Estimates for ideal, clean interfaces

formula	theory	remark	work of separation [J/m²]
NaTl-type LiGa(111) on a zinc-blende zinc telluride (111)A substrate	ML-predicted r2SCAN+rVV10	this method failed a lab check: work of separation	0.99
hexagonal zirconium(0001) on an orthorhombic Cu2SnTe3(010) substrate	ML-predicted r2SCAN+rVV10	-	2.3
Pnma PtSi(100) on Fd-3m C(100)	ML-predicted r2SCAN+rVV10	this method failed a lab check: work of separation	3.73
α-MoGe2(101) on a tetragonal hafnium dihydride (101) substrate	ML-predicted r2SCAN+rVV10	-	2.95